Approximate values: calculated results with some random noise added.

The value we adopt for the approximate HSE top of the highest hop in which the guest moves of B migration by the vacancy mechanism in GaAs (F-43m, zinc-blende, on Ga's site, paired with a vacancy of Ga, charge -3) is about 3.1 eV.
Q: What is the approximate HSE binding energy (positive if they attract) (Fermi level at the conduction band's bottom) for the complex formed by a Zn-for-Ga substitution and a Zn-for-Ga substitution in CuAu-type InGaAs₂ (compositionally ordered alloy)? A: about -0.16 eV.
Density functional theory with approximate HSE puts the partition energy (inside AlN less inside GaN) for P substituting for N at the AlN/GaN(0001) heterointerface (sheet concentration of 2.85×10¹⁴ atoms/cm²) at 1.4 eV.
The table lists the approximate HSE valence band offset (Si0.5Ge0.5 less Ge) for the Si₀.₅Ge₀.₅/Ge(001) interface (remark: the alloy is an ordered stand-in) as about -0.1 eV.
Checked the approximate HSE migration barrier (in all three dimensions) for B interstitial migration in GaAs (q = -1) and got 0.72 eV.
If you need the hole barrier for BaF₂ (110) [Fm-3m] contacted by W₅Si₃ (110) [I4/mcm] (remark: this method failed a lab check: a barrier's change between two metals on one substrate), approximate r2SCAN+rVV10 with HSE06 band edges gives about 5.82 eV.
The approximate r2SCAN (VASP, relaxed) shift of the electron barrier for Al for Ge in plane 5 (site 3, with 1 Ge and 3 Si as neighbours) at a contact of amorphous Ti0.33(Si,Ge)0.67 on Si0.5Ge0.5, sample 4 is about 0.93 eV.
In the case of Ag interstitial migration in monoclinic HfO₂ (P2₁/c, q = +2, unpaired electrons: 1), the migration barrier (within the (1 0 0) plane) from approximate HSE is 2.58 eV.
In this work, the segregation energy (from the interior of GaAs) for In in place of Al or Ga at the interface of AlAs on GaAs(001) (0.78×10¹⁴ per cm²) at the approximate r²SCAN level is about 0.0 eV.
Method: approximate HSE; property: metastable transition level below conduction band (0/-1); structure: the complex formed by a Mg-for-Hf substitution and a Sn-for-Hf substitution in m-HfO₂; value: about 3.7 eV.
As for the GeI₂/BiITe vdW heterojunction, the electron barrier from the lower sheet into the upper with approximate r2SCAN+rVV10 with HSE06 band edges comes out at about 0.86 eV.
What does approximate r²SCAN give for the migration barrier (in all three dimensions) of Re migration by the vacancy mechanism in Pt (Fm-3m, fcc, on Pt's site, paired with a vacancy of Pt)? 2.93 eV.
Next is Pd₃P₂S₈ (0001) [P-3m1] contacted by MoSi₂ (110) [I4/mmm] (remark: this method failed a lab check: a barrier's change between two metals on one substrate), where approximate r2SCAN+rVV10 with HSE06 band edges puts the hole barrier at 2.03 eV.
The valence offset (film less substrate) obtained with approximate r2SCAN+rVV10 with HSE06 band edges for R-3m Bi2Se3(0001) on Pm-3m SrZrO3(100) is about 0.9 eV.
